Approximate values from a learned model for known or invented materials.

Task: estimate the ML-r²SCAN+rVV10 result for amorphous Al40B38P12Si10 oxide (remark: a learned potential made the glass).
Answer: Young's modulus 64 GPa

Q: What does ML-r²SCAN+rVV10 give for amorphous 70.9SnO2–14.3Al2O3–14.9SiO2 (mol%) (remark: a learned potential made the glass)?
A: The Young's modulus is 127 GPa.

Q: What does ML-r²SCAN+rVV10 give for amorphous Ti86Hf14 oxide (remark: a learned potential made the glass)?
A: The Young's modulus is 129 GPa.

Q: What does ML-r²SCAN+rVV10 give for amorphous Hf57Bi25Si18 oxide (remark: a learned potential made the glass)?
A: The Young's modulus is 97 GPa.

Q: What does ML-r²SCAN+rVV10 give for amorphous C20H52B19Si9 (density 2.093 g/cm³) (remark: a learned potential made the glass)?
A: The Young's modulus is 151 GPa.

Task: estimate the ML-r²SCAN+rVV10 result for amorphous Si53H47 at 1.848 g/cm³ (remark: a learned potential made the glass).
Answer: Young's modulus 52.1 GPa

Q: What does ML-r²SCAN+rVV10 give for amorphous W62Ir38 oxide (remark: a learned potential made the glass)?
A: The Young's modulus is 48.8 GPa.

Task: estimate the ML-r²SCAN+rVV10 result for amorphous As22Sb10Se68 (remark: a learned potential made the glass).
Answer: Young's modulus 15.4 GPa

Task: estimate the ML-r²SCAN+rVV10 result for amorphous 58.7Bi2O3–27MgO–14.3HfO2 (mol%) (remark: a learned potential made the glass).
Answer: Young's modulus 52.8 GPa

Q: What does ML-r²SCAN+rVV10 give for amorphous Si49B41H10 (density 2.066 g/cm³) (remark: a learned potential made the glass)?
A: The Young's modulus is 114 GPa.

Task: estimate the ML-r²SCAN+rVV10 result for amorphous Si8Sb81S11 (remark: a learned potential made the glass).
Answer: Young's modulus 30.4 GPa

Task: estimate the ML-r²SCAN+rVV10 result for amorphous 66.7In2O3–33.3SnO2 (mol%) (remark: a learned potential made the glass).
Answer: Young's modulus 112 GPa

Task: estimate the ML-r²SCAN+rVV10 result for amorphous Si22Ge15Te63 (remark: a learned potential made the glass).
Answer: Young's modulus 19.2 GPa

Task: estimate the ML-r²SCAN+rVV10 result for amorphous Ge19Se46Te35 (remark: a learned potential made the glass).
Answer: Young's modulus 16.0 GPa

Task: estimate the ML-r²SCAN+rVV10 result for amorphous 74B2O3–17Ta2O5–9Nb2O5 (mol%) (remark: a learned potential made the glass).
Answer: Young's modulus 47.1 GPa

Task: estimate the ML-r²SCAN+rVV10 result for amorphous 66.3GeO2–16.3Al2O3–17.4SnO2 (mol%) (remark: a learned potential made the glass).
Answer: Young's modulus 84 GPa

Q: What does ML-r²SCAN+rVV10 give for amorphous 42.4Al2O3–27.1Ta2O5–30.5ZrO2 (mol%) (remark: a learned potential made the glass)?
A: The Young's modulus is 126 GPa.

Q: What does ML-r²SCAN+rVV10 give for amorphous 62.6Al2O3–37.4GeO2 (mol%) (remark: a learned potential made the glass)?
A: The Young's modulus is 143 GPa.

Task: estimate the ML-r²SCAN+rVV10 result for amorphous 93Al2O3–7Y2O3 (mol%) (remark: a learned potential made the glass).
Answer: Young's modulus 154 GPa

Q: What does ML-r2SCAN meta-GGA give for amorphous Zr82B18 (remark: a learned potential made the glass; the modulus is about 15% above a fully relaxed glass's)?
A: The Young's modulus is 81 GPa.

Q: What does ML-r2SCAN meta-GGA give for amorphous Fe55B34C11 (remark: a learned potential made the glass; the modulus is about 15% above a fully relaxed glass's)?
A: The Young's modulus is 228 GPa.

Q: What does ML-r2SCAN meta-GGA give for Cu73Ta13P14 glass (remark: a learned potential made the glass; the modulus is about 15% above a fully relaxed glass's)?
A: The Young's modulus is 104 GPa.

Q: What does ML-r²SCAN+rVV10 give for amorphous 48.5Al2O3–46.2TiO2–5.4Sc2O3 (mol%) (remark: a learned potential made the glass)?
A: The Young's modulus is 147 GPa.

Task: estimate the ML-r2SCAN meta-GGA result for La44Cu56 glass (remark: a learned potential made the glass; the modulus is about 15% above a fully relaxed glass's).
Answer: Young's modulus 36.9 GPa